Estimates, from a fitted model

Summary
Ta5F5CrCo3O6 (R-3c)
ML-estimated lattice constant c: 7.4 Å
Summary
Ti2MnCoO6 (R-3)
ML-estimated lattice constant c: 14.4 Å